Surrogate-model predictions

AlN (P63mc), Ti migration by the interstitial mechanism, wurtzite, charge +1
functional: estimated DFT-HSE06
migration barrier: 2.17 eV

tetragonal SrTiO3 (I4/mcm), Fe-Co pair (Fe_Sr–Co_i)
functional: ML-estimated DFT-HSE06
E_bind for Fe_Sr (q = +1) + Co_i (q = +3) + h⁺ → (Fe_Sr-Co_i) (q = +5) (positive = bound): 0.45 eV

monoclinic HfO2, Ag-H pair (Ag_Hf–H_i)
functional: ML-DFT-HSE06
E_bind for Ag_Hf (q = -2) + H_i (q = +1) → (Ag_Hf-H_i) (q = -1) (positive = bound): 1.19 eV

beta-Ga2O3 (C2/m), In on Ga's site next to interstitial Cr
functional: ML-DFT-HSE06
E_bind for neutral pair from neutral constituents (positive = bound): 0.11 eV

CdTe (cadmium telluride) (F-43m), vacancy-mediated N diffusion on the Te sublattice, zinc-blende, q=+1
functional: estimated DFT-r2SCAN
migration barrier: 1.49 eV

ZrO2 (P42/nmc), Al migration by the interstitial mechanism, tetragonal, charge +1
functional: ML-predicted DFT-HSE06
migration barrier: 1.8 eV

tetragonal rutile SnO2, Li-vacancy pair (LiSn–VO)
functional: surrogate DFT-HSE06
E_bind for Li_Sn (q = -3) + V_O (q = +2) → (Li_Sn-V_O) (q = -1) (positive = bound): 3.46 eV

wurtzite GaN (P63mc), Hf on Ga's site next to interstitial H
functional: estimated DFT-HSE06
remark: shallow levels aren't counted
E_CBM - E(2+/0): 1.1 eV

Co (P63/mmc), As migration by the vacancy mechanism, hcp, on Co's site, paired with a vacancy of Co
functional: ML-estimated DFT-r2SCAN
migration barrier: 0.79 eV

zinc-blende Si0.5Ge0.5 (F-43m), F-Na pair (F_i–Na_i), chemically ordered alloy
functional: estimated DFT-HSE06
E_bind for E_F at the VBM (positive = bound): -0.04 eV

α-Al2O3 (R-3c), Br on O's site next to Sn on Al's site
functional: ML-estimated DFT-HSE06
E_bind for Br_O (q = -1) + Sn_Al (q = -1) → (Br_O-Sn_Al) (q = -2) (positive = bound): 0.89 eV

Cu2O (copper oxide) (Pn-3m), Mg-Nb pair (MgCu–NbCu)
functional: ML-DFT-HSE06
E_bind for neutral pair from neutral constituents (positive = bound): 0.24 eV

BeO (beryllium oxide) (P6_3mc), diffusion of interstitial Fe, wurtzite, q=+1
functional: surrogate DFT-HSE06
migration barrier: 1 eV

argutite (GeO2), As-Na pair (AsGe–NaGe)
functional: surrogate DFT-HSE06
E_bind for neutral pair from neutral constituents (positive = bound): 3.85 eV

B4 ZnO, Ag-Ti pair (AgZn–TiZn)
functional: estimated DFT-HSE06
E_bind for E_F at the VBM (positive = bound): 0.01 eV

ZnTe (zinc telluride) (F-43m), Ge-H pair (Ge_Zn–H_i)
functional: estimated DFT-HSE06
remark: shallow levels aren't counted
E(3+/+) - E_VBM: 0.11 eV

hexagonal BN, Fe-O pair (FeB–ON)
functional: ML-DFT-HSE06
remark: shallow levels aren't counted
E(-/2-) - E_VBM: 5.47 eV

HfSiO4 (I41/amd), Co migration by the interstitial mechanism, zircon-type, charge +3
functional: estimated DFT-r2SCAN
migration barrier: 1.07 eV

β-Si3N4, Na-S pair (NaSi–SN)
functional: ML-predicted DFT-HSE06
E_bind for Na_Si (q = 0) + S_N (q = +1) → (Na_Si-S_N) (q = +1) (positive = bound): 1.84 eV

c-Si, N-Co pair (N_Si–Co_i)
functional: ML-predicted DFT-HSE06
E_bind for neutral pair from neutral constituents (positive = bound): 1.74 eV

Si2N2O (Cmc2_1), Ge-S pair (GeSi–SN)
functional: surrogate DFT-HSE06
E_bind for neutral pair from neutral constituents (positive = bound): 1.21 eV

CuAu-I ordered InGaAs2 (P-4m2), Li on In's site next to Y on In's site, an ordered alloy
functional: estimated DFT-HSE06
E_bind for Li_In (q = -2) + Y_In (q = 0) → (Li_In-Y_In) (q = -2) (positive = bound): 0.01 eV

alpha-quartz SiO2, Ge-P pair (GeSi–PO)
functional: ML-predicted DFT-HSE06
E_bind for Ge_Si (q = 0) + P_O (q = +3) + h⁺ → (Ge_Si-P_O) (q = +4) (positive = bound): 2.19 eV

zinc-blende InP (F-43m), Cl on P's site next to P on In's site
functional: ML-predicted DFT-HSE06
E_bind for Cl_P (q = +2) + P_In (q = 0) → (Cl_P-P_In) (q = +2) (positive = bound): 1.42 eV

cubic Sc2O3, As-N pair (AsO–NO)
functional: ML-predicted DFT-HSE06
E_bind for As_O (q = +3) + N_O (q = +1) → (As_O-N_O) (q = +4) (positive = bound): 2.78 eV

diamond-cubic Ge, P-Zn pair (PGe–ZnGe)
functional: ML-predicted DFT-HSE06
E_bind for E_F at the CBM (positive = bound): 0.9 eV

ordered Hf0.5Zr0.5O2 (Pc), Al-Lu pair (AlZr–LuHf), chemically ordered alloy
functional: ML-predicted DFT-HSE06
E_bind for Al_Zr (q = +1) + Lu_Hf (q = 0) → (Al_Zr-Lu_Hf) (q = +1) (positive = bound): 1.21 eV

2H-WSe2, Ba-S pair (BaW–SSe)
functional: estimated DFT-HSE06
remark: shallow levels aren't counted
E_CBM - E(+/0): 1.35 eV

zinc-blende GaP (F-43m), Na on Ga's site next to Y on Ga's site
functional: surrogate DFT-HSE06
E_bind for E_F at the CBM (positive = bound): -0.02 eV

C (Fd-3m), vacancy-Na pair (V_C–Na_i)
functional: ML-predicted DFT-HSE06
E_bind for V_C (q = -1) + Na_i (q = +1) → (V_C-Na_i) (q = 0) (positive = bound): 4.27 eV

4H-SiC (P63mc), Si on C's site next to interstitial Cr
functional: ML-DFT-HSE06
remark: shallow levels aren't counted
E_CBM - E(2+/+): 1.73 eV

hexagonal La2O3, In-Y pair (InLa–YLa)
functional: ML-predicted DFT-HSE06
E_bind for In_La (q = 0) + Y_La (q = +1) → (In_La-Y_La) (q = +1) (positive = bound): 0.25 eV